Estimates from a network trained on simulations for known or invented materials (not simulated directly).

Cd₃Si₂As₆ (space group R3), absolute temperature 300 K
functional: ML-DFT (r2SCAN)
four phonon percent of heat carrying phonons scattering: 11.2

CuAlCr4S8 (space group F-43m), at 300 K
functional: ML-DFT (r2SCAN)
four phonon percent of heat carrying phonons scattering: 5.31

La₂YScO₆ (space group P2₁/c), absolute temperature 300 K
functional: ML-DFT (r2SCAN)
four phonon percent of heat carrying phonons scattering: 13.4

CaY₂O₄ (space group Pnma), absolute temperature 300 K
functional: ML-DFT (r2SCAN)
four phonon percent of heat carrying phonons scattering: 17.4

YBeSbSe3S (space group Cm), at 300 K
functional: ML-r²SCAN+rVV10
four phonon percent of heat carrying phonons scattering: 11.0

Li3Sc(BO3)2 (space group P21/c), at 300 K
functional: ML-DFT (r2SCAN)
four phonon percent of heat carrying phonons scattering: 9.3

CaFe2O4-type strontium indate, absolute temperature 300 K
functional: ML-DFT (r2SCAN)
four phonon percent of heat carrying phonons scattering: 4.61

Ge2MnSnSe4 (space group I-42m), at 300 K
functional: ML-DFT (r2SCAN)
four phonon percent of heat carrying phonons scattering: 15.1

rubidium phosphate (Rb₃PO₄) (space group Pnma), absolute temperature 300 K
functional: ML-DFT (r2SCAN)
four phonon percent of heat carrying phonons scattering: 24.4

SrScIO6 (space group P-31c), at 300 K
functional: ML-DFT (r2SCAN)
four phonon percent of heat carrying phonons scattering: 4.97

K₂ZnV₂O₇ (space group P4₂/mnm), absolute temperature 300 K
functional: ML-DFT (r2SCAN)
four phonon percent of heat carrying phonons scattering: 30.2

SrAl2SiN4 (space group Pmn21), at 300 K
functional: ML-DFT (r2SCAN)
four phonon percent of heat carrying phonons scattering: 2.64

CaAsP (space group C2), absolute temperature 300 K
functional: ML-DFT (r2SCAN)
four phonon percent of heat carrying phonons scattering: 4.76

BaSr2Cu3O6 (space group R3), at 300 K
functional: ML-DFT (r2SCAN)
four phonon percent of heat carrying phonons scattering: 8.9

GeCoP₄O₁₂ (space group C2/c), absolute temperature 300 K
functional: ML-r²SCAN+U
four phonon percent of heat carrying phonons scattering: 28.6

CaMoO4 (space group I41/a), at 300 K
functional: ML-DFT (r2SCAN)
four phonon percent of heat carrying phonons scattering: 7.0

NaNd2HPo3 (space group Immm), at 300 K
functional: ML-DFT (r2SCAN)
four phonon percent of heat carrying phonons scattering: 15.6

calcium metatantalate (CaTa₂O₆) (space group Pbam), absolute temperature 300 K
functional: ML-DFT (r2SCAN)
four phonon percent of heat carrying phonons scattering: 7.3

RbCrO₂ (space group P2/c), absolute temperature 300 K
functional: ML-r²SCAN+U
four phonon percent of heat carrying phonons scattering: 7.7

Na₉Li₃Bi₄S₁₂ (space group Ibca), absolute temperature 300 K
functional: ML-DFT (r2SCAN)
four phonon percent of heat carrying phonons scattering: 13.4

LiAlP₂O₇ (space group P2₁), absolute temperature 300 K
functional: ML-r²SCAN+U
four phonon percent of heat carrying phonons scattering: 12.0

SrLaInSeS₃ (space group Pmc2₁), absolute temperature 300 K
functional: ML-DFT (r2SCAN)
four phonon percent of heat carrying phonons scattering: 9.5

YPtSb (space group F-43m), at 300 K
functional: ML-DFT (r2SCAN)
four phonon percent of heat carrying phonons scattering: 7.7

Cs₄NiAg₄Au₃F₂₄ (space group Pm), absolute temperature 300 K
functional: ML-DFT (r2SCAN)
four phonon percent of heat carrying phonons scattering: 18.4